Surrogate-model predictions

1. h-BN in P63/mmc, Se on N's site next to interstitial Na: surrogate hybrid DFT (HSE06) association energy (Se(N)^{0} + Na(i)^{0} -> (Se(N)-Na(i))^{0}, isolated defects minus complex) 2.44 eV
2. 3C-SiC in F-43m, Te on Si's site next to a vacancy of Si: ML-predicted hybrid DFT (HSE06) association energy (Te(Si)^{2+} + V(Si)^{-} -> (Te(Si)-V(Si))^{+}, isolated defects minus complex) 1.58 eV
3. m-zirconium dioxide, B replacing Zr adjacent to P replacing O (B(Zr)–P(O)): surrogate hybrid DFT (HSE06) association energy (B(Zr)^{-} + P(O)^{-} -> (B(Zr)-P(O))^{2-}, isolated defects minus complex) 1.36 eV
4. cubic Y2O3 in Ia-3, interstitial Fe next to interstitial O: ML-hybrid DFT (HSE06) association energy (Fe(i)^{3+} + O(i)^{0} -> (Fe(i)-O(i))^{3+}, isolated defects minus complex) 0.29 eV
5. ordered Hf0.5Zr0.5O2 in #7, Ba replacing Zr adjacent to P replacing Zr (Ba(Zr)–P(Zr)), alloy with ordered site occupancy: ML-estimated hybrid DFT (HSE06) association energy (Fermi level at the host's own trapped hole's level, isolated defects minus complex) 0.67 eV
6. cubic BAs in F-43m, Si on As's site next to Zn on B's site: ML-hybrid DFT (HSE06) association energy (Si(As)^{-} + Zn(B)^{+} -> (Si(As)-Zn(B))^{0}, isolated defects minus complex) 0.86 eV
7. monoclinic gallium(III) oxide, B replacing Ga adjacent to Fe replacing Ga (B(Ga)–Fe(Ga)): ML-estimated hybrid DFT (HSE06) association energy (B(Ga)^{0} + Fe(Ga)^{0} -> (B(Ga)-Fe(Ga))^{0}, isolated defects minus complex) 0.08 eV
8. monoclinic hafnia, N replacing O adjacent to a Na interstitial (N(O)–Na(i)): ML-predicted hybrid DFT (HSE06) association energy (N(O)^{2+} + Na(i)^{+} -> (N(O)-Na(i))^{3+}, isolated defects minus complex) -0.39 eV
9. alpha-Al2O3 in R-3c, Ge on Al's site next to interstitial Fe: ML-estimated hybrid DFT (HSE06) association energy (Ge(Al)^{+} + Fe(i)^{+} -> (Ge(Al)-Fe(i))^{2+}, isolated defects minus complex) -0.38 eV
10. alpha-gallium nitride, Si replacing N adjacent to Ta replacing Ga (Si(N)–Ta(Ga)): surrogate hybrid DFT (HSE06) association energy (neutral defects, isolated defects minus complex) 2.5 eV
11. 2H-tungsten disulfide, C replacing S adjacent to Se replacing S (C(S)–Se(S)): ML-hybrid DFT (HSE06) association energy (C(S)^{2-} + Se(S)^{0} -> (C(S)-Se(S))^{2-}, isolated defects minus complex) 0.05 eV
12. quartz (silica) in #154, P replacing Si adjacent to S replacing O (P(Si)–S(O)): estimated hybrid DFT (HSE06) association energy (neutral defects, isolated defects minus complex) 0.74 eV
13. wurtzite aluminum nitride, Fe replacing Al adjacent to S replacing N (Fe(Al)–S(N)): ML-estimated hybrid DFT (HSE06) association energy (Fe(Al)^{-} + S(N)^{0} -> (Fe(Al)-S(N))^{-}, isolated defects minus complex) 0.93 eV
14. diamond cubic Si in Fd-3m, Ag on Si's site next to Se on Si's site: ML-predicted hybrid DFT (HSE06) association energy (Ag(Si)^{-} + Se(Si)^{+} -> (Ag(Si)-Se(Si))^{0}, isolated defects minus complex) 2.13 eV
15. rutile tin dioxide, Ge replacing Sn adjacent to In replacing Sn (Ge(Sn)–In(Sn)): ML-hybrid DFT (HSE06) association energy (Ge(Sn)^{+} + In(Sn)^{0} -> (Ge(Sn)-In(Sn))^{+}, isolated defects minus complex) 0.35 eV